Properties predicted by machine learning for real and hypothetical materials (not calculations).

1. CH2ClBr (P2_1, no. 4): ML-r2SCAN+rVV10 DOS effective mass m*_DOS (holes) 8 mₑ